Surrogate-model predictions

We ran ML-predicted HSE on a Sr atom occupying a W lattice site neighboring the vanadium interstitial in 2H-tungsten diselenide (remark: shallow levels aren't counted) and found that its transition level ε(+1/0) measured from the VBM is 0.29 eV.
We ran estimated HSE on the La$_\text{Ga}$-W$_\text{Ga}$ complex in cubic gallium antimonide and found that its complex binding energy for (La$_\text{Ga}$-W$_\text{Ga}$)$^{+1}$ formed from La$_\text{Ga}^{0}$ + W$_\text{Ga}^{+1}$ (energy released on pairing) is 0.12 eV.
We ran estimated HSE on diffusion of interstitial Sc in hexagonal lanthanum oxide (1+ charge state) and found that its migration barrier is 1.3 eV.
We ran estimated HSE on Al on B's site next to Y on B's site in BN (F-43m) (remark: shallow levels aren't counted) and found that its transition level ε(+2/+1) measured from the VBM is 0.08 eV.